| crystal | method | remark | E [GPa] |
|---|---|---|---|
| amorphous Si83C14B3 at 2.336 g/cm³ | ML-r2SCAN+rVV10 | a learned potential made the glass | 130 |